Machine-learning estimates for known or invented materials (not first-principles results):

According to ML-r²SCAN with hybrid band edges, amorphous Ta0.7Al0.3O2.2 on Si (remark: a learned potential made the glass; this method failed a lab check) has a conduction band offset (Ta0.7Al0.3O2.2 minus Si) of 0.8 eV.
According to ML-r²SCAN with hybrid band edges, GaN with an a-Ca0.7Mg0.3O overlayer (remark: a learned potential made the glass; this method failed a lab check) has a conduction band offset (Ca0.7Mg0.3O1 minus GaN) of 1.0 eV.
According to ML-r²SCAN with hybrid band edges, GaN with an a-Y0.7Ti0.3O1.65 overlayer (remark: a learned potential made the glass; this method failed a lab check) has a conduction band offset (Y0.7Ti0.3O1.65 minus GaN) of 1.3 eV.
At the ML-r²SCAN with hybrid band edges level, amorphous Zr0.9La0.1O1.95 on GaN (remark: a learned potential made the glass; this method failed a lab check) shows a conduction band offset (Zr0.9La0.1O1.95 minus GaN) of 1.4 eV.
At the ML-r²SCAN with hybrid band edges level, 1L WSe2 with an a-Sc0.7Si0.3O1.65 overlayer (remark: a learned potential made the glass; this method failed a lab check) shows a conduction band offset (Sc0.7Si0.3O1.65 minus WSe2) of 1.9 eV.
According to ML-r²SCAN with hybrid band edges, SiGe with an a-Ta0.9Si0.1O2.45 overlayer (remark: a learned potential made the glass; this method failed a lab check) has a conduction band offset (Ta0.9Si0.1O2.45 minus SiGe) of 1.0 eV.
At the ML-r²SCAN with hybrid band edges level, amorphous B0.5Ga0.5O0.91N0.39 on GaN (remark: a learned potential made the glass; this method failed a lab check) shows a conduction band offset (B0.5Ga0.5O0.91N0.39 minus GaN) of 2.1 eV.
According to ML-r²SCAN with hybrid band edges, amorphous Sn0.8Si0.2Al2 on GaN (remark: a learned potential made the glass; this method failed a lab check) has a conduction band offset (Sn0.8Si0.2Al2 minus GaN) of 0.8 eV.
According to ML-r²SCAN with hybrid band edges, 4H-SiC with an a-Al0.6B0.4O1.5 overlayer (remark: a learned potential made the glass; this method failed a lab check) has a conduction band offset (Al0.6B0.4O1.5 minus 4H-SiC) of 1.7 eV.
According to ML-r²SCAN with hybrid band edges, Si with an a-Si0.6Al0.4O1.8 overlayer (remark: a learned potential made the glass; this method failed a lab check) has a conduction band offset (Si0.6Al0.4O1.8 minus Si) of 2.5 eV.
According to ML-r²SCAN with hybrid band edges, 4H-SiC with an a-B0.6Hf0.4O1.24N0.31 overlayer (remark: a learned potential made the glass; this method failed a lab check) has a conduction band offset (B0.6Hf0.4O1.24N0.31 minus 4H-SiC) of 1.5 eV.
At the ML-r²SCAN with hybrid band edges level, Si with an a-BeSiO3 overlayer (remark: a learned potential made the glass; this method failed a lab check) shows a conduction band offset (BeSiO3 minus Si) of 2.8 eV.